| Crystal | Symmetry | Case | Functional | Remark | Result |
|---|---|---|---|---|---|
| BaMnSc2S5 | Cmcm | Li on Ba's site | ML-r²SCAN with HSE06 band edges | further charges may be stable | (+1/0) level relative to the valence band maximum 0.2 eV |
| Ba₂Sn₈Bi | P1̄ | - | ML-r²SCAN, quasi-harmonic to first order | - | r²SCAN orientation-averaged coefficient of linear thermal expansion at 300 K 19 10⁻⁶/K |
| GeC₆H₂O₄N₂·2H₂O | P1̄ | - | ML-r²SCAN+rVV10 | - | effective mass (holes) 8 m_e |
| GdInO3 | R3c | - | ML-r²SCAN | - | rigidity modulus 58 GPa |
| Ca₄Co₂O₇ | Cmce | - | ML-r²SCAN+U | - | effective mass (holes) 2.6 m_e |
| LaCoCu₂O₄ | P3̄m1 | - | ML-HSE06 | - | optical permittivity ε_opt 5.4 |
| BP | F4̄3m | Si(B) defect | an ML model of the study of a defect (r²SCAN, against HSE06's band edges) | further charges may be stable | formation energy of the defect with the Fermi level at mid-gap, under growth conditions that favour it 1.4 eV |
| Li₃Ni(PO₄)₂ | P6/mmm | - | ML-HSE06 | - | estimated bandgap energy 0.3 eV |